SiB3 (010) covered by Ni3B (011) | ML-r²SCAN+rVV10 with HSE06 band edges (remark: this method failed a lab check) | electron barrier: 0.95 eV
Pt3Co7 (space group C2/m, no. 12), one cobalt and one platinum atom with their lattice sites swapped, charge: 0 | ML-r²SCAN+rVV10 | energy to exchange two nearby atoms: 0.07 eV
BiBa3I3 (space group Pm-3m, no. 221) | ML-r²SCAN+rVV10 | mean electron mass: 0.41 m_e
IrFe2B2 (space group P4/mbm, no. 127), (112) surface plane | ML-r2SCAN | adsorption energy of CO by r2SCAN: -1.88 eV
amorphous Ta–Sb–S (24 at.% Ta, 39 at.% Sb and 37 at.% S) | ML-r²SCAN+rVV10 (remark: a learned potential made the glass) | Young's modulus: 43.4 GPa
TiB2/GaP (110) contact | ML-r2SCAN | interface energy: 1.88 J/m²
Tl8Te4SeS7 (space group Cmc21), (110) surface | ML-r²SCAN+rVV10 | ionization energy: 4.87 eV
calcium zinc oxysulfide (CaZnOS) (space group Cmcm, no. 63) | ML-HSE06 | electronic permittivity: 4.44
MoB/diamond (111) contact | ML-r²SCAN with HSE06 band edges (remark: this method failed a lab check) | electron barrier: 4.47 eV
amorphous La0.57Ta0.36Hf0.07Ox | ML-r²SCAN with HSE06's shift (remark: a learned potential made the glass; this method failed a lab check) | predicted Tauc gap: 5.14 eV
PdRh3Si2 (space group P-4m2, no. 115), (113) surface plane | ML-r2SCAN | work function: 4.87 eV
Li6Mg3CrSiGeO12 (space group P2/m) | ML-r²SCAN+U (remark: without LO-TO splitting) | top optical phonon: 807 cm-1